Estimates for ideal, clean interfaces

NaCl-type ThGe (100) on top of tetragonal Sr4As2O (101) by ML-estimated r2SCAN+rVV10 (remark: this method failed a lab check: work of separation) => work of separation W_sep 0.85 J/m²
tetragonal MnGa (001) on top of hexagonal YGa2 (11-20) by ML-estimated r2SCAN+rVV10 => work of separation W_sep 2.9 J/m²
P63/mmc Co(0001) on P42/mnm MgSb2O6(001) by ML-estimated r2SCAN+rVV10 (remark: this method failed a lab check: work of separation) => work of separation W_sep 2.88 J/m²
P-62m SrAs(10-10) on R-3m CaGa2As2(10-14) by ML-estimated r2SCAN+rVV10 => work of separation W_sep 0.96 J/m²
fcc gold (111) on top of trigonal Mg3Nb6O11 (10-10) by ML-estimated r2SCAN+rVV10 (remark: this method failed a lab check: work of separation) => work of separation W_sep 1.49 J/m²
α-V2C (010) on top of zircon-type hafnium silicate (101) by ML-estimated r2SCAN+rVV10 (remark: this method failed a lab check: work of separation) => work of separation W_sep 2.18 J/m²
cubic LuRh2 (111) on top of C15 YPt2 (111) by ML-estimated r2SCAN+rVV10 => work of separation W_sep 4.77 J/m²
hexagonal carbon (0001) on top of cubic copper(I) chloride (111)A by ML-estimated r2SCAN+rVV10 (remark: this method failed a lab check: work of separation) => work of separation W_sep 0.23 J/m²
monoclinic titanium monoxide (201) on top of tetragonal niobium phosphide (101) by ML-estimated r2SCAN+rVV10 => work of separation W_sep 2.81 J/m²
cubic MgPd (110) on top of rhombohedral indium monoselenide (0001) by ML-estimated r2SCAN+rVV10 (remark: this method failed a lab check: work of separation) => work of separation W_sep 0.67 J/m²
cubic hafnium dodecaboride (110) on top of trigonal titanium disulfide (0001) by ML-estimated r2SCAN+rVV10 (remark: this method failed a lab check: work of separation) => work of separation W_sep 1.75 J/m²
marcasite-type copper diselenide (101) on top of orthorhombic copper antimony disulfide (001) by ML-estimated r2SCAN+rVV10 (remark: this method failed a lab check: work of separation) => work of separation W_sep 0.46 J/m²